Estimated by a model fitted to DFT

Compound & Space group & Case & Functional & Binding energy (positive if they attract) (C_B(0) + N_As(0) → C_B–N_As(0)) [eV] \\
\hline
cubic BAs & F$\bar{4}$3m & C at the B position neighboring N at the As position & estimated hybrid DFT (HSE06) & 1.22 \\